Pt₄Rh₄Zr [#8] was studied in ML-r2SCAN, where its ratio of absorption cross-section to particle volume for a small sphere suspended in water at wavelengths of 400 to 700 nm equals 11 μm²/μm³. Al₅Pd₂Sr [#71] was studied in ML-r2SCAN, where its ratio of absorption cross-section to particle volume for a small sphere suspended in water at wavelengths of 400 to 700 nm equals 17 μm²/μm³. CoCd₄Nb₁₂ErP₃ [#156] was studied in ML-r2SCAN, where its ratio of absorption cross-section to particle volume for a small sphere suspended in water at wavelengths of 400 to 700 nm equals 13 μm²/μm³. Ni₅ScSi [#123] was studied in ML-r2SCAN, where its ratio of absorption cross-section to particle volume for a small sphere suspended in water at wavelengths of 400 to 700 nm equals 13 μm²/μm³. Within ML-r2SCAN, Ga₅Zr [#65] is found to have a ratio of absorption cross-section to particle volume for a small sphere suspended in water at wavelengths of 400 to 700 nm of 8.4 μm²/μm³. CdEr [#221] was studied in ML-r2SCAN, where its ratio of absorption cross-section to particle volume for a small sphere suspended in water at wavelengths of 400 to 700 nm equals 18 μm²/μm³. Ga₃Mg₅Ca [#193] was studied in ML-r2SCAN, where its ratio of absorption cross-section to particle volume for a small sphere suspended in water at wavelengths of 400 to 700 nm equals 12 μm²/μm³. Zn₁₂Al₂ScMg₆ [#87] was studied in ML-r2SCAN, where its ratio of absorption cross-section to particle volume for a small sphere suspended in water at wavelengths of 400 to 700 nm equals 7.9 μm²/μm³. Within ML-r2SCAN, Zr₂HfP [#63] is found to have a ratio of absorption cross-section to particle volume for a small sphere suspended in water at wavelengths of 400 to 700 nm of 14 μm²/μm³. Within ML-r2SCAN, Cu₃Pd₂ [#166] is found to have a ratio of absorption cross-section to particle volume for a small sphere suspended in water at wavelengths of 400 to 700 nm of 20 μm²/μm³. InRuNiCr [#47] was studied in ML-r2SCAN, where its ratio of absorption cross-section to particle volume for a small sphere suspended in water at wavelengths of 400 to 700 nm equals 13 μm²/μm³. Within ML-r2SCAN, AgMnSc₂ [#123] is found to have a ratio of absorption cross-section to particle volume for a small sphere suspended in water at wavelengths of 400 to 700 nm of 26 μm²/μm³. Within ML-r2SCAN, RhPt₃Ga₅Nb₆Y₄ [#99] is found to have a ratio of absorption cross-section to particle volume for a small sphere suspended in water at wavelengths of 400 to 700 nm of 13 μm²/μm³. Sc2Pd2Ge [C2/c] was studied in ML-r2SCAN, where its ratio of absorption cross-section to particle volume for a small sphere suspended in water at wavelengths of 400 to 700 nm equals 17 μm²/μm³. InGa₁₆Zr₂ [#160] was studied in ML-r2SCAN, where its ratio of absorption cross-section to particle volume for a small sphere suspended in water at wavelengths of 400 to 700 nm equals 6.9 μm²/μm³. U₂Ru₃Tm [#31] was studied in ML-r2SCAN, where its ratio of absorption cross-section to particle volume for a small sphere suspended in water at wavelengths of 400 to 700 nm equals 10 μm²/μm³. Within ML-r2SCAN, Mn₂Ca₃P₄ [#12] is found to have a ratio of absorption cross-section to particle volume for a small sphere suspended in water at wavelengths of 400 to 700 nm of 12 μm²/μm³. Within ML-r2SCAN, Sr2MgCo3 [R-3m] is found to have a ratio of absorption cross-section to particle volume for a small sphere suspended in water at wavelengths of 400 to 700 nm of 21 μm²/μm³. Within ML-r2SCAN, GaPtIr₂Sc₄ [#166] is found to have a ratio of absorption cross-section to particle volume for a small sphere suspended in water at wavelengths of 400 to 700 nm of 22 μm²/μm³. Within ML-r2SCAN, Pd₉Sn₃Mg₄Sr₁₃ [#113] is found to have a ratio of absorption cross-section to particle volume for a small sphere suspended in water at wavelengths of 400 to 700 nm of 30 μm²/μm³. Sr₃Pd₂Y₃ [#189] was studied in ML-r2SCAN, where its ratio of absorption cross-section to particle volume for a small sphere suspended in water at wavelengths of 400 to 700 nm equals 35 μm²/μm³. Within ML-r2SCAN, ZnCu₅La₆ [#65] is found to have a ratio of absorption cross-section to particle volume for a small sphere suspended in water at wavelengths of 400 to 700 nm of 23 μm²/μm³. Within ML-r2SCAN, Li5PdSe5 [C2/m] is found to have a ratio of absorption cross-section to particle volume for a small sphere suspended in water at wavelengths of 400 to 700 nm of 19 μm²/μm³. Within ML-r2SCAN, RhLa₂Pd₂ [#123] is found to have a ratio of absorption cross-section to particle volume for a small sphere suspended in water at wavelengths of 400 to 700 nm of 14 μm²/μm³. ZnMg₆Ba [#141] was studied in ML-r2SCAN, where its ratio of absorption cross-section to particle volume for a small sphere suspended in water at wavelengths of 400 to 700 nm equals 13 μm²/μm³. GaCu₂Si [#11] was studied in ML-r2SCAN, where its ratio of absorption cross-section to particle volume for a small sphere suspended in water at wavelengths of 400 to 700 nm equals 11 μm²/μm³. Within ML-r2SCAN, Ni₃Cu₈Fe₂ZnMg₆ [#123] is found to have a ratio of absorption cross-section to particle volume for a small sphere suspended in water at wavelengths of 400 to 700 nm of 19 μm²/μm³. Within ML-r²SCAN+rVV10, TiSnSe3 [P21/m] is found to have a ratio of absorption cross-section to particle volume for a small sphere suspended in water at wavelengths of 400 to 700 nm of 12 μm²/μm³. ordered La₂AuSb₀.₅As₀.₅ [#10] was studied in ML-r²SCAN+rVV10, where its ratio of absorption cross-section to particle volume for a small sphere suspended in water at wavelengths of 400 to 700 nm equals 15 μm²/μm³. Within ML-r2SCAN, Pt₁₈Ru₃Sc₁₀Hf₃ [#156] is found to have a ratio of absorption cross-section to particle volume for a small sphere suspended in water at wavelengths of 400 to 700 nm of 14 μm²/μm³. Ca3Y2Cu5Sn4Au9 [Cm] was studied in ML-r2SCAN, where its ratio of absorption cross-section to particle volume for a small sphere suspended in water at wavelengths of 400 to 700 nm equals 19 μm²/μm³. Within ML-r2SCAN, Cu₅Ge₂ [#63] is found to have a ratio of absorption cross-section to particle volume for a small sphere suspended in water at wavelengths of 400 to 700 nm of 24 μm²/μm³.